{"formula": "Ga3Co2Ge3O2", "sg": "Pnma", "case": "(212) surface", "xc": "ML-r2SCAN meta-GGA", "γ_surf [J/m²]": 0.82}
{"formula": "(1 1 0) cubic Fe2TaTc surface", "sg": "Fm-3m", "xc": "ML-r2SCAN meta-GGA", "γ_surf [J/m²]": 2.68}
{"formula": "(11-22) hexagonal GaTaTe2 surface", "sg": "P-6m2", "xc": "ML-r2SCAN meta-GGA", "γ_surf [J/m²]": 0.20}
{"formula": "SrCaCrF7", "sg": "P21/c", "case": "(12-1) surface", "xc": "ML-r2SCAN+U", "γ_surf [J/m²]": 0.56}
{"formula": "(1 0 0) cubic BiCuSe2 surface", "sg": "Fd-3", "xc": "ML-r2SCAN meta-GGA", "γ_surf [J/m²]": 0.24}
{"formula": "(1 0 1) orthorhombic Hf3Ti35B14As9 surface", "sg": "Cccm", "xc": "ML-r2SCAN meta-GGA", "γ_surf [J/m²]": 2.15}
{"formula": "(2 1 0) orthorhombic LiNb4O6 surface", "sg": "Pmmm", "xc": "ML-r2SCAN meta-GGA", "γ_surf [J/m²]": 1.41}
{"formula": "(10-12) trigonal NpVI6 surface", "sg": "P-31m", "xc": "ML-r2SCAN+rVV10", "γ_surf [J/m²]": 0.20}
{"formula": "(1 0 1) triclinic ZnGaAlTeSe3 surface", "sg": "P1", "xc": "ML-r2SCAN+rVV10", "γ_surf [J/m²]": 0.60}
{"formula": "(1 1 0) cubic CoScTe surface", "sg": "F-43m", "xc": "ML-r2SCAN+rVV10", "γ_surf [J/m²]": 1.52}
{"formula": "TlMoO4Cl", "sg": "C2/m", "case": "(31-1) surface", "xc": "ML-r2SCAN meta-GGA", "γ_surf [J/m²]": 0.18}
{"formula": "Ti2ScO", "sg": "P63/mmc", "case": "(10-10) surface", "xc": "ML-DFT (PBEsol)", "γ_surf [J/m²]": 1.73}
{"formula": "(0 1 0) monoclinic Ba4GdPt3O12 surface", "sg": "C2/m", "xc": "ML-r2SCAN meta-GGA", "γ_surf [J/m²]": 1.01}
{"formula": "(01-11) trigonal Nb4CuC3Sb surface", "sg": "P3m1", "xc": "ML-DFT (PBEsol)", "γ_surf [J/m²]": 1.61}
{"formula": "(1 -1 2) triclinic Sc4Si surface", "sg": "P-1", "xc": "ML-r2SCAN meta-GGA", "γ_surf [J/m²]": 1.31}
{"formula": "Ni5CuIn2", "sg": "Pbam", "case": "(010) surface", "xc": "ML-r2SCAN meta-GGA", "γ_surf [J/m²]": 1.63}
{"formula": "(1 1 0) orthorhombic SrFeGe2 surface", "sg": "Cmcm", "xc": "ML-r2SCAN meta-GGA", "γ_surf [J/m²]": 0.83}
{"formula": "(10-12) trigonal BaPt6B4 surface", "sg": "P-3m1", "xc": "ML-r2SCAN meta-GGA", "γ_surf [J/m²]": 0.92}
{"formula": "(1 0 0) tetragonal Nb3Cr2 surface", "sg": "P4/m", "xc": "ML-r2SCAN meta-GGA", "γ_surf [J/m²]": 2.44}
{"formula": "(10-11) trigonal ZnTaO3 surface", "sg": "P-31m", "xc": "ML-r2SCAN meta-GGA", "γ_surf [J/m²]": 0.49}
{"formula": "(10-13) hexagonal V3AlB8 surface", "sg": "P-6m2", "xc": "ML-r2SCAN meta-GGA", "γ_surf [J/m²]": 2.28}
{"formula": "Hf3Cr3Pt3H2", "sg": "Pmmn", "case": "(011) surface", "xc": "ML-r2SCAN meta-GGA", "γ_surf [J/m²]": 1.91}
{"formula": "CaFeN3", "sg": "Pmma", "case": "(001) surface", "xc": "ML-r2SCAN meta-GGA", "γ_surf [J/m²]": 0.75}
{"formula": "Hf3ZrAl2", "sg": "Fmm2", "case": "(100) surface", "xc": "ML-r2SCAN meta-GGA", "γ_surf [J/m²]": 2.02}
{"formula": "(2 0 1) tetragonal LiAgHg2CdS4 surface", "sg": "P-42m", "xc": "ML-r2SCAN+rVV10", "γ_surf [J/m²]": 0.48}
{"formula": "(0 1 0) orthorhombic RbNa8Ga3P6 surface", "sg": "Pnma", "xc": "ML-r2SCAN meta-GGA", "γ_surf [J/m²]": 0.44}
{"formula": "RbCaCuZrSe4", "sg": "I-4", "case": "(102) surface", "xc": "ML-r2SCAN meta-GGA", "γ_surf [J/m²]": 0.33}
{"formula": "(1 0 1) tetragonal La5AuS4 surface", "sg": "I4/mmm", "xc": "ML-r2SCAN meta-GGA", "γ_surf [J/m²]": 0.87}
{"formula": "Er2Nb3", "sg": "Cmce", "case": "(010) surface", "xc": "ML-r2SCAN meta-GGA", "γ_surf [J/m²]": 1.15}
{"formula": "(10-11) trigonal VIr2Al3 surface", "sg": "P-3m1", "xc": "ML-r2SCAN meta-GGA", "γ_surf [J/m²]": 2.19}
{"formula": "(1 1 0) fcc plutonium dihydride surface", "xc": "ML-r2SCAN meta-GGA", "γ_surf [J/m²]": 1.07}
{"formula": "Hf4BN", "sg": "Imma", "case": "(110) surface", "xc": "ML-r2SCAN meta-GGA", "γ_surf [J/m²]": 1.98}